Nb5Sr2Ba3O15F5 (C2/m, no. 12) by ML-r2SCAN -> hole mass 3.3 m0